# Approximate values from a learned model (not simulated directly)

- Ni3MgF8 (No. 166): ML-r2SCAN+U G-modulus 35.2 GPa